Estimates from a network trained on simulations:

ML-r2SCAN+rVV10 gives SnGeSeS [R3m] a constant-volume specific heat (Cv, 298 K) of 0.313 J g⁻¹ K⁻¹.
ML-r²SCAN predicts that Ca2CuSi2 [C2/m] has a real relative permittivity (n² − k²) at 633 nm of 9.0.